Estimates for ideal, clean interfaces

ML-predicted r2SCAN+rVV10 run on Ag(001) deposited on B-terminated aluminium diboride-type MgB2(10−14) (remark: this method has passed no lab check, and failed one on pairs that react) finished: work of separation = 1.79 J/m²
ML-predicted r2SCAN+rVV10 run on film of spinel MgIn2S4(100) on orthorhombic SrBi2Ta2O9(100) finished: work of separation = 1.04 J/m²
ML-predicted r2SCAN+rVV10 run on I4/mmm WSi2(001) on Fm-3m CsH(100) (remark: this method failed a lab check: work of separation) finished: work of separation = 0.46 J/m²
ML-predicted r2SCAN+rVV10 run on Bi(0001) on Li2O(111) (antifluorite structure) (remark: this method failed a lab check: a work of adhesion's change between two substrates) finished: work of separation = 0.27 J/m²
ML-predicted r2SCAN+rVV10 run on film of ε-ZnO2H2(001) on monoclinic Te2O5(100) finished: work of separation = 1.29 J/m²
ML-predicted r2SCAN+rVV10 run on I4/mcm W5Si3(101) on Pna21 ZnSiN2(010) (remark: this method failed a lab check: work of separation) finished: work of separation = 2.92 J/m²
ML-predicted r2SCAN+rVV10 run on film of marcasite-type CuSe2(101) on cubic ScN(100) (remark: this method failed a lab check: work of separation) finished: work of separation = 0.81 J/m²
ML-predicted r2SCAN+rVV10 run on Cmcm LaRh(010) on Pnma Ca2Ge(001) (remark: this method failed a lab check: work of separation) finished: work of separation = 1.13 J/m²
ML-predicted r2SCAN+rVV10 run on film of cubic NiAl(111) on orthorhombic Ag2SeO4(001) (remark: this method failed a lab check: work of separation) finished: work of separation = 2.93 J/m²
ML-predicted r2SCAN+rVV10 run on film of scheelite-type SrZnF4(001) on hexagonal GaN(11-20) finished: work of separation = 1.96 J/m²
ML-predicted r2SCAN+rVV10 run on P-3m1 Ag2F(10-10) on Pnma LaAsTe(001) (remark: this method failed a lab check: work of separation) finished: work of separation = 1.75 J/m²
ML-predicted r2SCAN+rVV10 run on film of rhombohedral PtTe(0001) on C15 ScNi2(100) finished: work of separation = 2.18 J/m²
ML-predicted r2SCAN+rVV10 run on film of hexagonal BaAg5(10-10) on chalcopyrite AgAlTe2(110) (remark: this method failed a lab check: work of separation) finished: work of separation = 1.25 J/m²
ML-predicted r2SCAN+rVV10 run on film of delafossite PtCoO2(01-12) on cubic NbO(110) finished: work of separation = 2.5 J/m²
ML-predicted r2SCAN+rVV10 run on film of trigonal Co2AlSi2(01-11) on stannite Cu2CdSnTe4(101) (remark: this method failed a lab check: work of separation) finished: work of separation = 1.34 J/m²
ML-predicted r2SCAN+rVV10 run on film of hexagonal Mo2GaC(0001) on orthorhombic Zn2SnO4(101) [spinel (111)] (remark: this method failed a lab check: work of separation) finished: work of separation = 2.86 J/m²
ML-predicted r2SCAN+rVV10 run on P63/mmc Ti(0001) on Pnma Sn2S3(101) (remark: this method failed a lab check: work of separation) finished: work of separation = 2.5 J/m²
ML-predicted r2SCAN+rVV10 run on P63/mmc Ti(10-11) on P-31c Ti6O(0001) finished: work of separation = 4.51 J/m²
ML-predicted r2SCAN+rVV10 run on film of orthorhombic YGe(010) on rhombohedral Sb(0001) finished: work of separation = 1.14 J/m²
ML-predicted r2SCAN+rVV10 run on Ni(001) on LiCl(110) (rock salt structure) (remark: this method failed a lab check: a work of adhesion's change between two substrates) finished: work of separation = 0.8 J/m²
ML-predicted r2SCAN+rVV10 run on film of orthorhombic Cu3Sn(021) on cubic RuAl(110) finished: work of separation = 3.06 J/m²
ML-predicted r2SCAN+rVV10 run on film of hexagonal Zr(0001) on cubic AcH2(110) finished: work of separation = 1.82 J/m²
ML-predicted r2SCAN+rVV10 run on film of hexagonal Ta2GaC(0001) on hexagonal LaZn5(10-10) finished: work of separation = 3.66 J/m²
ML-predicted r2SCAN+rVV10 run on film of hexagonal SrPd5(10-10) on monoclinic ZnV2O6(001) (remark: this method failed a lab check: work of separation) finished: work of separation = 1.64 J/m²
ML-predicted r2SCAN+rVV10 run on film of oP10-CrB4(001) on tetragonal La2Pd2O5(110) (remark: this method failed a lab check: work of separation) finished: work of separation = 2.1 J/m²
ML-predicted r2SCAN+rVV10 run on film of cubic Fe(110) on tetragonal Hf2Si(101) finished: work of separation = 3.57 J/m²
ML-predicted r2SCAN+rVV10 run on film of orthorhombic SrSn(001) on tetragonal CuAl2(110) finished: work of separation = 1.29 J/m²
ML-predicted r2SCAN+rVV10 run on film of tetragonal V5Si3(101) on cubic MgPd(111) finished: work of separation = 3.08 J/m²
ML-predicted r2SCAN+rVV10 run on Fd-3m MgCu2(111) on I4/mmm ZrH2(112) finished: work of separation = 2.33 J/m²
ML-predicted r2SCAN+rVV10 run on film of cubic TaN(100) on orthorhombic BiF3(010) (remark: this method failed a lab check: work of separation) finished: work of separation = 1.8 J/m²
ML-predicted r2SCAN+rVV10 run on film of orthorhombic RuB2(110) on cubic ScPt(111) finished: work of separation = 3.27 J/m²
ML-predicted r2SCAN+rVV10 run on film of rhombohedral B13C2(01-12) on monoclinic HfZrO4(10-2) [ferroelectric hafnia (210)] (remark: this method failed a lab check: work of separation) finished: work of separation = 3.19 J/m²